Predictions of a model fitted to DFT (not simulated directly)

## trigonal Ba<sub>6</sub>Y<sub>4</sub>Al<sub>5</sub>Zn<sub>5</sub>Cu<sub>10</sub> (P3m1)
ML-r2SCAN meta-GGA results
plasma frequency: 2.49 eV

## orthorhombic NaCu<sub>5</sub>V<sub>2</sub>S<sub>8</sub> (111) surface (Cmc2<sub>1</sub>), from the bulk band edges
ML-r2SCAN+rVV10 results
ionization potential: 5.20 eV

## hexagonal MgCN<sub>2</sub> (P6<sub>3</sub>/mmc), S<sub>N</sub> center
ML-HSE06 hybrid DFT results
remark: further charges may be stable
transition level above valence band (+1/0): 2.77 eV

## orthorhombic YGaO<sub>3</sub> (Ibca)
ML-r2SCAN meta-GGA results
mean linear thermal expansion at 300 K: 7.1 ppm/K

## triclinic PbMoF<sub>6</sub> (2-11) surface (P-1), from the bulk band edges
ML-r2SCAN meta-GGA results
ionization potential: 6.68 eV

## film of cubic Pt(111) on hexagonal YCuO<sub>2</sub>(10-10)
ML-r2SCAN+rVV10 results
remark: this method failed a lab check
work of separation: 1.50 J/m²

## TiN(001) on SnO2(110) (rutile structure)
ML-r2SCAN+rVV10 with HSE06 band edges results
electron barrier: -0.60 eV

## P42/mnm MgTa2O6(100) on P6222 CrSi2(10-10)
ML-r2SCAN+rVV10 results
remark: this method failed a lab check
work of separation: 1.70 J/m²

## rhombohedral BaTiF<sub>6</sub> (R-3)
ML-r2SCAN meta-GGA results
shear modulus: 24.4 GPa

## amorphous In53Ca24W23 oxide
ML-r2SCAN+rVV10 results
remark: a learned potential made the glass
formation energy: -2.24 eV/atom

## amorphous In<sub>14</sub>Sb<sub>34</sub>Se<sub>34</sub>Si<sub>18</sub>
ML-r2SCAN+rVV10 results
remark: a learned potential made the glass
formation energy: -0.15 eV/atom

## cubic Y<sub>3</sub>Ni<sub>6</sub>Ga<sub>2</sub> (110) surface (Im-3m)
ML-r2SCAN meta-GGA results
adsorption energy of H by r2SCAN: -1.16 eV

## orthorhombic YGd<sub>3</sub>O<sub>6</sub> (Ibam), V<sub>O</sub> center
ML-DD-RSH-CAM results
remark: further charges may be stable
transition level above valence band (0/-1): 5.82 eV

## amorphous SiAlO<sub>x</sub>N<sub>y</sub> (Si:Al = 90:10, O:N = 69:31)
ML-r2SCAN with HSE06's shift results
remark: a learned potential made the glass; this method failed a lab check
predicted Tauc gap: 5.59 eV

## amorphous Al<sub>0.7</sub>Na<sub>0.3</sub>O<sub>1.2</sub>
ML-r2SCAN with HSE06's shift results
remark: a learned potential made the glass; this method failed a lab check
predicted Tauc gap: 5.09 eV

## trigonal B<sub>4</sub>As<sub>2</sub>O<sub>9</sub> (P3)
ML-G0W0 from HSE06 with spin-orbit coupling results
predicted band gap: 7.51 eV

## amorphous W<sub>0.83</sub>Te<sub>0.17</sub>O<sub>2.83</sub>
ML-r2SCAN with HSE06's shift results
remark: a learned potential made the glass; this method failed a lab check
predicted Tauc gap: 3.84 eV

## monoclinic Li<sub>2</sub>BaW<sub>2</sub>O<sub>8</sub> (C2/c)
ML-G0W0 with spin-orbit coupling results
predicted band gap: 7.62 eV

## hexagonal SrSb<sub>4</sub>O<sub>11</sub> (11-20) surface (P6<sub>3</sub>22)
ML-r2SCAN meta-GGA results
ionization potential: 7.20 eV

## K3BAs2 (C2/c), Ge on As's site
ML-r2SCAN+rVV10 with HSE06 band edges results
remark: further charges may be stable
transition level above valence band (0/-1): 1.15 eV

## cubic Ta<sub>2</sub>ReCo (110) surface (Fm-3m)
ML-r2SCAN meta-GGA results
work function: 4.66 eV

## triclinic Al<sub>2</sub>SnSb<sub>3</sub> (101) surface (P-1)
ML-r2SCAN+rVV10 results
work function: 4.59 eV

## monoclinic NaAu<sub>2</sub>Ba<sub>4</sub>AgB<sub>4</sub>S<sub>12</sub> (P2<sub>1</sub>)
ML-r2SCAN meta-GGA results
predicted band gap: 2.45 eV

## TcPt on amorphous HfSiO4
ML-r2SCAN meta-GGA results
remark: a learned potential made the glass
unrelaxed work of separation: 1.14 J/m²